* C6H15NO2 [R3]: ML-r²SCAN+rVV10 ΔEf -0.33 eV atom⁻¹